Machine-learning estimates, not calculations

surrogate HSE06 run on silicon, interstitial Fe next to interstitial Si finished: neutral binding energy = 1.55 eV
ML-predicted HSE06 run on zinc-blende GaAs, complex of In in place of one Ga atom and substitutional W on the Ga sublattice finished: binding energy (positive if they attract) (In_Ga(0) + W_Ga(+3) → In_Ga–W_Ga(+3)) = -0.07 eV
ML-predicted HSE06 run on 4H-SiC, substitutional Te on the Si sublattice next to a H interstitial finished: binding energy (positive if they attract) (between neutral defects) = 2.07 eV
surrogate HSE06 run on α-quartz SiO2, complex of a Be interstitial and interstitial O finished: reaction energy gain for Be_i(0) + O_i(-2) → Be_i–O_i(-2) = 0.87 eV
estimated HSE06 run on hexagonal La2O3, nearest-neighbor pair of interstitial Na and Zn at a La site finished: binding energy (positive if they attract) (Zn_La(-1) + Na_i(+1) → Zn_La–Na_i(0)) = 0.77 eV
surrogate HSE06 run on B1 MgO, C on Mg's site next to Ti on Mg's site finished: binding energy with the Fermi level at the valence band's top = -0.56 eV
estimated HSE06 run on anatase TiO2, nearest-neighbor pair of interstitial iron and arsenic replacing an oxygen atom finished: energy gain upon As_O(+2) + Fe_i(+1) → As_O–Fe_i(+3) = 0.28 eV
surrogate HSE06 run on alpha-Al2O3, Ba-on-Al substitution directly beside Sn occupying one Al site finished: neutral binding energy = 5.12 eV
ML-estimated HSE06 run on hexagonal GaN, substitutional niobium on the gallium sublattice paired with a vacant nitrogen site finished: binding energy (attraction positive) for Nb_Ga(0) + v_N(-1) → Nb_Ga–v_N(-1) = 2 eV
estimated HSE06 run on monoclinic HfO2, single Co interstitial and an empty O lattice site on neighbouring sites finished: reaction energy gain for v_O(-1) + Co_i(-1) → v_O–Co_i(-2) = 1.24 eV
ML-HSE06 run on β-Si3N4 (P63/m), P on Si's site next to Sn on Si's site finished: defect-pair binding energy for P_Si(-3) + Sn_Si(-2) → P_Si–Sn_Si(-5) = -1.33 eV
surrogate HSE06 run on B4 ZnO, nearest-neighbour configuration of P on the O sublattice and Ag occupying one Zn site finished: binding energy of the neutral pair = 1.29 eV
estimated HSE06 run on monoclinic ZrO2, nearest-neighbour pair of Sb on the Zr sublattice and As on the Zr sublattice finished: binding energy (attraction positive) for As_Zr(-3) + Sb_Zr(-1) → As_Zr–Sb_Zr(-4) = -0.11 eV
estimated HSE06 run on diamond (C), H_i-Mn_i complex finished: association energy for H_i(-1) + Mn_i(+1) → H_i–Mn_i(0) = 3.49 eV
ML-predicted HSE06 run on cubic BN, complex of a single K atom replacing B and S on the N sublattice at nearest-neighbour separation finished: binding energy (positive if they attract) (K_B(-1) + S_N(+1) → K_B–S_N(0)) = 1.58 eV
ML-HSE06 run on wurtzite BeO, As_O-H_i complex finished: binding energy (positive if they attract) (As_O(+2) + H_i(+1) → As_O–H_i(+3)) = -0.9 eV
estimated HSE06 run on bulk 2H-WS2, 1NN complex of a single Sb atom replacing W with the B_W substitutional defect finished: binding energy (positive if they attract) (B_W(-2) + Sb_W(-1) → B_W–Sb_W(-3)) = -0.66 eV
ML-HSE06 run on hafnon (HfSiO4), Y on Hf's site next to Zn on Si's site finished: binding energy when E_F lies at the conduction band's bottom = -0.76 eV
ML-estimated HSE06 run on Hf0.5Zr0.5O2 in hafnia's polar orthorhombic form, with Hf and Zr in alternate (001) planes, K_Zr substitution paired with a Sr_Zr substitution finished: complex binding energy with E_F at the conduction band's bottom = -0.66 eV
surrogate HSE06 run on 2H-AlN, single Sr atom replacing Al next to Cl on the N sublattice finished: energy released by the reaction Cl_N(+1) + Sr_Al(-1) → Cl_N–Sr_Al(0) = 1.07 eV
surrogate HSE run on cubic Sc2O3 (Ia-3), Lu on Sc's site next to interstitial vanadium (V, which isn't a vacancy) finished: binding energy E_b for (Lu_{Sc}–vanadium_{i})^- from Lu_{Sc}^0 + vanadium_{i}^- (energy released on pairing) = 0.25 eV
surrogate HSE06 run on bixbyite In2O3, S at a site normally held by O immediately neighbouring substitutional Ca on the In site finished: defect-pair binding energy for Ca_In(-1) + S_O(+2) → Ca_In–S_O(+1) = 1.18 eV
ML-estimated HSE06 run on diamond-cubic Ge (Fd-3m), Ni substituting for Ge beside N replacing a Ge atom finished: neutral binding energy = 1.04 eV
ML-estimated HSE06 run on zinc-blende GaP, complex of a La_Ga substitution and a S_P substitution finished: binding energy, neutral complex from neutral partners = 0.24 eV